Machine-learning estimates, not calculations

Crystal & Method & Work of separation [J/m²] \\
\hline
orthorhombic Cs$_{2}$Se$_{3}$(110) on top of orthorhombic BaPdS$_{2}$(010) & ML-predicted r2SCAN+rVV10 & 0.44 \\